Surrogate-model predictions

{"formula": "Sc(0001)/TaSi₂(101̄1) (C40 type) stack", "xc": "ML-r2SCAN+rVV10", "remark": "this method has passed no lab check, and failed one on pairs that react", "work of separation (WoS) [J m-2]": 3.32}
{"formula": "Ba₂ZrS₄(001) with a cubic TaN(100) overlayer", "xc": "ML-r2SCAN+rVV10", "remark": "this method failed a lab check: work of separation", "work of interfacial separation [J m-2]": 1.02}
{"formula": "Ag(110) with a TaSi₂(0001) overlayer", "xc": "ML-r2SCAN+rVV10", "work of interfacial separation [J m-2]": 2.43}
{"formula": "CuAl₂(110) with a Mo(110) overlayer", "xc": "ML-r2SCAN+rVV10", "work of interfacial separation [J m-2]": 4.04}
{"formula": "LaSeF(0001) with a ZrSi₂(021) overlayer", "xc": "ML-r2SCAN+rVV10", "remark": "this method failed a lab check: work of separation", "work of interfacial separation [J m-2]": 0.79}
{"formula": "Ca₂Sn(100) with a RbAlF₄(100) overlayer", "xc": "ML-r2SCAN+rVV10", "work of interfacial separation [J m-2]": 0.69}
{"formula": "Fe₃Si(111) with an Al(100) overlayer", "xc": "ML-r2SCAN+rVV10", "work of interfacial separation [J m-2]": 3.44}
{"formula": "ScNiBi(110) with a Tc(101̄0) overlayer", "xc": "ML-r2SCAN+rVV10", "remark": "this method failed a lab check: work of separation", "work of interfacial separation [J m-2]": 3.06}
{"formula": "La(111)/Sn-terminated Zr₂SnC(0001) (211 MAX type) stack", "xc": "ML-r2SCAN+rVV10", "remark": "this method has passed no lab check, and failed one on pairs that react", "work of separation (WoS) [J m-2]": 2.7}
{"formula": "W₂B(211) with a Zr₅Si₃(101̄0) overlayer", "xc": "ML-r2SCAN+rVV10", "work of interfacial separation [J m-2]": 4.58}
{"formula": "MoSe₂(0001) with a PtSb(101̄0) overlayer", "xc": "ML-r2SCAN+rVV10", "remark": "this method failed a lab check: work of separation", "work of interfacial separation [J m-2]": 0.34}
{"formula": "MgTe₂O₅(010) with a PtTe₂(0001) overlayer", "xc": "ML-r2SCAN+rVV10", "remark": "this method failed a lab check: work of separation", "work of interfacial separation [J m-2]": 0.35}
{"formula": "SrZn₂As₂(101̄1) with a PbS(100) overlayer", "xc": "ML-r2SCAN+rVV10", "work of interfacial separation [J m-2]": 0.74}
{"formula": "CaGeN₂(101) with a La₂Si₂O₇(001) overlayer", "xc": "ML-r2SCAN+rVV10", "work of interfacial separation [J m-2]": 2.1}
{"formula": "Ti₅Si₃(101̄1) with an Au(111) overlayer", "xc": "ML-r2SCAN+rVV10", "work of interfacial separation [J m-2]": 3.31}
{"formula": "ScSb(100) with a ZrTe(101̄0) overlayer", "xc": "ML-r2SCAN+rVV10", "work of interfacial separation [J m-2]": 0.34}
{"formula": "BaSi₂O₅(100) with a TaRu(101) overlayer", "xc": "ML-r2SCAN+rVV10", "remark": "this method failed a lab check: work of separation", "work of interfacial separation [J m-2]": 1.08}
{"formula": "TiSe(101̄0) with a ZrRu(100) overlayer", "xc": "ML-r2SCAN+rVV10", "work of interfacial separation [J m-2]": 2.96}
{"formula": "BaNbO₃(100) with an YMg(110) overlayer", "xc": "ML-r2SCAN+rVV10", "work of interfacial separation [J m-2]": 1.76}
{"formula": "CaTiO₃(001) with a SrHg(110) overlayer", "xc": "ML-r2SCAN+rVV10", "remark": "this method failed a lab check: work of separation", "work of interfacial separation [J m-2]": 1.45}
{"formula": "Mg(0001)/NaTaO₃(120) (orthorhombic perovskite type) stack", "xc": "ML-r2SCAN+rVV10", "remark": "this method failed a lab check: a work of adhesion's change between two substrates", "work of separation (WoS) [J m-2]": 0.9}
{"formula": "Ti(0001) on Ca-ended CaZrO3(010) (orthorhombic perovskite structure)", "xc": "ML-r2SCAN+rVV10", "remark": "this method failed a lab check: a work of adhesion's change between two substrates", "work of separation (WoS) [J m-2]": 1.81}
{"formula": "Ba(110)/ZnWO₄(010) (wolframite type) stack", "xc": "ML-r2SCAN+rVV10", "remark": "this method failed a lab check: a work of adhesion's change between two substrates", "work of separation (WoS) [J m-2]": 1.45}
{"formula": "LaCu₂(0001) with a V(100) overlayer", "xc": "ML-r2SCAN+rVV10", "work of interfacial separation [J m-2]": 3.69}
{"formula": "Pm-3m LaSn3(110) on C2/c CaAl4O7(11-1)", "xc": "ML-r2SCAN+rVV10", "remark": "this method failed a lab check: work of separation", "work of interfacial separation [J m-2]": 1.4}
{"formula": "TaN(112̄0) (P6̄m2) with a HfSi(210) overlayer", "xc": "ML-r2SCAN+rVV10", "work of interfacial separation [J m-2]": 3.27}
{"formula": "P63/mmc Hf(0001) on Fd-3m HfW2(100)", "xc": "ML-r2SCAN+rVV10", "work of interfacial separation [J m-2]": 4.67}
{"formula": "AlInAs₂(112) [zincblende (110)] with a NiAl(110) overlayer", "xc": "ML-r2SCAN+rVV10", "remark": "this method failed a lab check: work of separation", "work of interfacial separation [J m-2]": 1.55}
{"formula": "LiPd(101̄1) with a Ta₂C(0001) overlayer", "xc": "ML-r2SCAN+rVV10", "work of interfacial separation [J m-2]": 3.41}
{"formula": "Tc(0001) with a WC(101̄0) overlayer", "xc": "ML-r2SCAN+rVV10", "work of interfacial separation [J m-2]": 5.47}
{"formula": "Pm-3m LiTl(100) on P42/mnm TaO2(100)", "xc": "ML-r2SCAN+rVV10", "work of interfacial separation [J m-2]": 1.28}
{"formula": "I4/m Hf5Te4(110) on Fd-3m LaPt2(110)", "xc": "ML-r2SCAN+rVV10", "work of interfacial separation [J m-2]": 1.79}